Estimated by a model fitted to DFT

CaSb2O6(11-20) (P-31m) deposited on Se(10-10) (P3121) by surrogate r²SCAN+rVV10 => interfacial work of separation 0.37 J m-2
In(101) on SrF2(110) (fluorite structure) by surrogate r²SCAN+rVV10 (remark: this method failed a lab check: a work of adhesion's change between two substrates) => interfacial work of separation 0.34 J m-2
Au(110) (Fm-3m) deposited on OsAl2(001) (I4/mmm) by surrogate r²SCAN+rVV10 (remark: this method failed a lab check: work of separation) => interfacial work of separation 3.18 J m-2
Mo(110) on Ti-ended Ti5Si3(0001) (Mn5Si3 structure) by surrogate r²SCAN+rVV10 (remark: this method has passed no lab check, and failed one on pairs that react) => interfacial work of separation 3.76 J m-2
I4/mmm Bi2O2Te(112) on R3m GeTe(11-20) by surrogate r²SCAN+rVV10 => interfacial work of separation 0.53 J m-2
LaCu2(0001) (P6/mmm) deposited on GaSb(111)A (F-43m) by surrogate r²SCAN+rVV10 (remark: this method failed a lab check: work of separation) => interfacial work of separation 2.17 J m-2
Ni(111) on VC(001) (rock salt structure) by surrogate r²SCAN+rVV10 (remark: this method has passed no lab check, and failed one on pairs that react) => interfacial work of separation 3.45 J m-2
Pd2B(110) (Pnnm) deposited on PtSe2(0001) (P-3m1) by surrogate r²SCAN+rVV10 => interfacial work of separation 1.03 J m-2